Estimates from a network trained on simulations for materials that may not exist

Tc (Pm$\bar{3}$n), dilute-limit Sn incorporation / ML-r²SCAN / impurity solution energy relative to its pure element: 0.04 eV
Rb$_{2}$B$_{3}$C$_{22}$ (Cmmm) / ML-r²SCAN / shear modulus of elasticity: 67 GPa
hexagonal LaZn$_{5}$ (10$\bar{1}$0) on top of tetragonal PdS (001) / ML-r2SCAN+rVV10 with HSE06 band edges (remark: this method failed a lab check) / electron injection barrier: -0.18 eV
ML GaTe/ZrTe$_{2}$ / ML-r2SCAN+rVV10 with HSE06 band edges (remark: this method failed a lab check) / electron injection barrier: 1.38 eV
BaTl$_{6}$V$_{4}$O$_{20}$ (021) (P$\bar{1}$) / ML-r²SCAN / valence band maximum below the vacuum level: 6.94 eV
Ba6Mg4Ag5Bi5Se8O12 (P2221) / ML-r²SCAN / shear modulus of elasticity: 30.3 GPa
FeNi$_{3}$Pd$_{2}$ (C2/m) / ML-r²SCAN / shear modulus of elasticity: 75 GPa
Sr2Ga7Al (C2/c) / ML-r²SCAN / incompressibility: 56 GPa
Te$_{5}$In (Cmcm) / ML-GGA-PBEsol / incompressibility: 36.4 GPa
Y$_{2}$PdSb$_{2}$ (R3m) / ML-r²SCAN / estimated E$_{gap}$: 0.00 eV
Rb$_{3}$Mg$_{2}$CdCl$_{9}$ (P$\bar{3}$m1) / ML-HSE / estimated E$_{gap}$: 4.97 eV
ML GeSe/TiTe$_{2}$ / ML-r2SCAN+rVV10 / unrelaxed separation energy per unit area: 0.33 J/m²
LaNiSbS$_{6}$ (P3m1) / ML-r2SCAN+U (remark: without LO-TO splitting) / highest Γ-point phonon frequency: 398 1/cm
amorphous Bi43Al32Ti25 oxide / ML-r2SCAN+rVV10 (remark: a learned potential made the glass) / gravimetric density: 6.25 g cm⁻³
TiPdIn$_{3}$ (Cmcm) / ML-r²SCAN / plasma frequency: 2.91 eV
Ta$_{2}$ZrIr (20$\bar{2}$1) (P$\bar{3}$) / ML-r²SCAN / surface energy σ: 2.55 J/m²